Surrogate-model predictions

Crystal  Symmetry  Case  Theory  Remark  Result
wurtzite GaN  -  substitutional B on the Ga sublattice next to Nb substituting for Ga  estimated HSE06  shallow levels aren't counted  (+1/0) level measured from the valence band maximum 2.65 eV
diamond cubic Si  Fd-3m  K_i interstitial beside interstitial cobalt  surrogate HSE06  shallow levels aren't counted  position of the +1/0 level above the VBM 1.06 eV
Hf0.5Zr0.5O2 in hafnia's polar orthorhombic form, with Hf and Zr in alternate (001) planes  -  complex of magnesium replacing a zirconium atom and the hafnium vacancy  surrogate HSE06  shallow levels aren't counted  E(0/-1) − E_VBM 1.39 eV
α-Al2O3  R-3c  C_O substitution paired with an I atom occupying an O site  ML-estimated HSE06  shallow levels aren't counted  transition level above valence band (+7/+5) 0.59 eV
cuprite Cu2O  -  N on the O site paired with substitutional P on the Cu sublattice  surrogate HSE06  shallow levels aren't counted  E(+1/0) − E_VBM 1.47 eV
wurtzite AlN  -  Ti-on-Al substitution next to Mn at a site normally held by Al  ML-estimated HSE06  shallow levels aren't counted  +2/+1 charge-state transition energy above the VBM 0.74 eV
monoclinic ZrO2  -  nearest-neighbour pair of Si substituting for O and the W_Zr substitutional defect  ML-estimated HSE06  shallow levels aren't counted  position of the +2/0 level above the VBM 2.73 eV
cubic Sc2O3  -  Na on Sc's site next to Ti on Sc's site  surrogate HSE06  shallow levels aren't counted  transition level for +1/-1 relative to the VBM 0.86 eV